# Learned estimates of DFT results for materials that may not exist (not first-principles results)

## PbSn$_{0.25}$Zr$_{0.75}$O$_3$/PbTiO$_3$ heterojunction, coherently strained to (001)-oriented Ba$_{0.5}$Pb$_{0.5}$TiO$_3$
an ML model of a dielectric-dependent hybrid+SOC results
remark: this method failed a lab check
ΔE$_v$ (PbZr$_{0.75}$Sn$_{0.25}$O$_3$ relative to PbTiO$_3$): -0.33 eV

## P (phosphorus) (R$\bar{3}$m), dilute-limit Al incorporation
ML-r2SCAN+rVV10 results
heat of solution with respect to the pure elemental solute: 0.09 eV

## C$_{14}$H$_{11}$F$_6$N$_2$OP (P$\bar{1}$)
ML-r2SCAN+rVV10 results
formation energy from the elements: -0.60 eV per atom

## CrPt$_2$Cu (P4/mmm)
ML-r²SCAN results
G: 92 GPa

## (C$_6$H$_{10}$As$_2$)F$_2$ (P$\bar{1}$)
ML-r2SCAN+rVV10 results
electron effective mass: 1.83 m0

## PtSr on amorphous Al2O3 with 7 O/nm² between them
ML-r²SCAN results
remark: a learned potential made the glass; this method failed a lab check
effective metal work function: 3.92 eV

## Sr2FeCrO5 (Ima2)
ML-r2SCAN+U results
effective mass of holes: 2.61 m0

## Y$_2$AuGa$_8$ (P4/mmm), (111)-oriented surface
ML-r²SCAN results
γ$_{surf}$: 0.84 J/m^2

## RbBaYWO6 (F-43m)
ML-r²SCAN results
estimated energy band gap: 2.95 eV

## ordered Cd$_{0.5}$Zn$_{0.5}$SiP$_2$ (I$\bar{4}$), Lu incorporated on the Si sublattice (Lu$_{\mathrm{Si}}$)
an ML model of the study of a defect (r2SCAN, against HSE06's band edges) results
remark: further charges may be stable
E$_f$(defect) at E$_F$ = (E$_V$ + E$_C$)/2 for the most favorable chemical potentials: 2.05 eV

## amorphous silicon titanium zirconium oxide (Ti/(Si+Ti+Zr) = 0.33, Zr/(Si+Ti+Zr) = 0.17)
ML-r2SCAN+rVV10 results
remark: a learned potential made the glass
energy of formation from the elements: -3.16 eV per atom

## KAgO(110) [I4/mmm]/MgMoO$_4$(110) [C2/m] junction
ML-r2SCAN+rVV10 with HSE06 band edges results
ΔE$_v$ (KAgO relative to MgMoO$_4$): 2.12 eV